Estimates, from a fitted model

Columns: ML-estimated temperature of fusion [K]; ML-estimated enthalpy of formation ΔH_f [eV/atom]
Sr₃I₂O₂ 1439, -2.68
YbSn₄Rh₆ 1729, -0.64
Ba₂Hf₃I₃N₆V 1729, -1.52
CdCl₄K₂ 818, -1.91
C2/m La₃Pt₂ 1441, -0.99
Bi2P3O2 822, -0.77
P6₃/mcm Eu₅Sn₃ 1569, -0.82
YAg₄ 1224, -0.21
AuI₃ (gold(III) iodide) 504, -0.06
K₃AsS₃ (potassium thioarsenite) 868, -1.12
Zr₂₆Pd₈In₉ 1666, -0.53
AsBr₃S 335, -0.32
Nd₄Ga₂O₉ 2174, -3.27
RbIrF₄ 952, -2.11
Te₁₆Al₁₃ 1110, -0.59
SbI₅ 424, -0.17
F₂ 78.0, -0.22
Sr(BrO₃)₂ (strontium bromate) 776, -0.82
PdCl₄ (palladium(IV) chloride) 386, -0.41
AgAlP₂Se₆ 930, -0.40
Sn₀.₉₈Ge₀.₀₂S 1060, -0.52
HfIn₂ 1424, -0.27
Ge0.76Sn0.24 809, 0.02
K₂HfSi₂O₇ 1741, -3.17